tetragonal BiPtY2 (space group P4/mmm, No. 123) by ML-r²SCAN -> daylight through a 10 nm film 28.0 %
cubic AlAuGa (space group F-43m, No. 216) by ML-r²SCAN -> daylight through a 10 nm film 43.0 %
tetragonal BeCu2Fe (space group P4/mmm, No. 123) by ML-r²SCAN -> daylight through a 10 nm film 24.1 %
rhombohedral Ge2La6SSe2Si (space group R3m, No. 160) by ML-r2SCAN+rVV10 -> daylight through a 10 nm film 48.5 %
Y2FeSb2Rh5 (space group R-3) by ML-r²SCAN -> daylight through a 10 nm film 23.9 %
monoclinic CoTe3Ti (space group C2/m, No. 12) by ML-r2SCAN+rVV10 -> daylight through a 10 nm film 31.3 %
trigonal LaS2Sn (space group P-3m1, No. 164) by ML-r2SCAN+rVV10 -> daylight through a 10 nm film 59.9 %
tetragonal GeRh5Y4 (space group P4/mmm, No. 123) by ML-r²SCAN -> daylight through a 10 nm film 39.0 %
tetragonal Ca2Li3Ni4Zn (space group P-4m2, No. 115) by ML-r²SCAN -> daylight through a 10 nm film 28.7 %
tetragonal Au4Ba2MgO3 (space group P-4m2, No. 115) by ML-r²SCAN -> daylight through a 10 nm film 56.1 %
tetragonal Au3Ca2CuSb4 (space group P-4m2, No. 115) by ML-r²SCAN -> daylight through a 10 nm film 23.0 %
InIr3Sn2 (space group P6/mmm) by ML-r²SCAN -> daylight through a 10 nm film 32.4 %
monoclinic Au3In2Sb (space group C2/c, No. 15) by ML-r²SCAN -> daylight through a 10 nm film 18.8 %
cubic BiLi2Pd (space group F-43m, No. 216) by ML-r²SCAN -> daylight through a 10 nm film 85.2 %
Ti3GaTe (space group P21/m) by ML-r²SCAN -> daylight through a 10 nm film 25.4 %
Ni2Ru3Ag (space group P-3m1) by ML-r²SCAN -> daylight through a 10 nm film 12.4 %
cubic As2CrGa2Se (space group F-43m, No. 216) by ML-r²SCAN -> daylight through a 10 nm film 59.6 %
orthorhombic PdRuY2 (space group Amm2, No. 38) by ML-r²SCAN -> daylight through a 10 nm film 23.0 %
tetragonal AsNdORu (space group P4/nmm, No. 129) by ML-r²SCAN -> daylight through a 10 nm film 28.7 %
tetragonal Ni2SbSnSr (space group P4/nmm, No. 129) by ML-r²SCAN -> daylight through a 10 nm film 46.3 %
monoclinic AgLuPt (space group C2/m, No. 12) by ML-r²SCAN -> daylight through a 10 nm film 32.5 %
tetragonal CaSc2Si2 (space group P4/mbm, No. 127) by ML-r²SCAN -> daylight through a 10 nm film 27.3 %
hexagonal CuTe2Y3Yb3 (space group P-62m, No. 189) by ML-r²SCAN -> daylight through a 10 nm film 38.2 %
Se2HfAl (space group P63/mmc) by ML-r²SCAN -> daylight through a 10 nm film 49.4 %